Learned estimates of DFT results for real and hypothetical materials:

ML-DFT-r2SCAN gives the (331) surface plane of cubic AgNa23Sr6 [Fm-3m] a surface energy γ of 0.27 J m⁻².
ML-DFT-HSE06 gives Cu2MnV3(PO4)6 [P1] a predicted band gap Eg of 0.95 eV.
ML-DFT-r2SCAN predicts that Am and Sr on each other's sites in SrAmO4 [Pbcm] (charge: 0) has a close anti-site pair energy of 2.34 eV.
ML-r2SCAN+U gives rhombohedral CdFeInO4 [R3c] a predicted band gap Eg of 1.66 eV.
an ML model of a dielectric-dependent hybrid + spin-orbit coupling predicts that the K0.5Na0.5TaO3/La0.5Y0.5ScO3 heterojunction (substrate: LaGa0.25In0.75O3(001)) (remark: this method failed a lab check) has an Ev(first layer) - Ev(second layer) of 0.05 eV.
ML-r2SCAN+rVV10 gives triclinic HfHgTe9Ti4Y2 [P1] an unscreened plasma frequency of 0.86 eV.
ML-DFT-r2SCAN gives a dilute Al solute in Cr [Fm-3m] a ΔH_sol (elemental solute reference) of -0.43 eV.
ML-DFT-HSE06 gives Ag on Ga's site in Ag2GaInSe4 [I-4] (remark: further charges may be stable) a (0/−) charge transition level above the VBM of 0.37 eV.